Mg(0001)/TiW(100) [bcc (100)] junction by ML-r2SCAN+rVV10 (remark: this method failed a lab check) => ideal work of separation 2.33 J/m^2
Cs2GaAlSe4 in C2 by ML-HSE06 => estimated E_gap 3.59 eV
a-ZrO2 with a CdCo overlayer by ML-r²SCAN (remark: a learned potential made the glass; this method failed a lab check) => Φ_m,eff 3.87 eV
Ni64W32Mo4 metallic glass by ML-r²SCAN (remark: a learned potential made the glass) => mass density ρ_m 13.46 g/cm^3
BaSiO3(001)/HfTe2(0001) junction by ML-r2SCAN+rVV10 (remark: this method failed a lab check) => ideal work of separation 0.28 J/m^2
amorphous 54.3SiO2–30.1HfO2–9.8Sc2O3–5.8Al2O3 (mol%) by ML-r2SCAN+rVV10 (remark: a learned potential made the glass) => Young's modulus 95 GPa
a-Mg35Se51Te14 by ML-r2SCAN+rVV10 (remark: a learned potential made the glass) => ΔE_form -0.83 eV per atom
AuMg3Sc4 in P4/mmm by ML-r²SCAN => free-carrier plasma frequency 3.32 eV
a-Al2O3 with a crystalline MoTi overlayer, with 7 interfacial O atoms per nm² by ML-r²SCAN (remark: a learned potential made the glass; this method failed a lab check) => Φ_m,eff 4.19 eV
barium metavanadate in P2_1/m by ML-r²SCAN => shear modulus μ 29.8 GPa
GaSrNaTeO6 in I-4 by ML-HSE06, on the structure from r2SCAN => high-frequency dielectric constant (HSE06) 3.60
Pt2Te3(0001)/WS2(0001) junction by ML-r2SCAN+rVV10 (remark: this method failed a lab check) => ideal work of separation 0.32 J/m^2